Properties predicted by machine learning for known or invented materials

ML-DFT (r2SCAN) run on Mg2P3Cl in No. 15, (010) surface, from the bulk band edges finished: ionization potential = 4.94 eV
an ML model of a dielectric-dependent hybrid + spin-orbit coupling run on NaSbO3/LaAl0.5Sc0.5O3 on BiAl0.75Sc0.25O3(001) (remark: this method failed a lab check) finished: ΔEc (second layer relative to the first layer) = 3.38 eV